amorphous Cu34Zr29Ni16B21 by ML-r2SCAN meta-GGA (remark: a learned potential made the glass) → density 7.4 g/cm3
Si0.55Al0.21Zr0.15B0.09O0.83N0.68 glass by ML-r2SCAN+rVV10 (remark: a learned potential made the glass) → density 3.2 g/cm3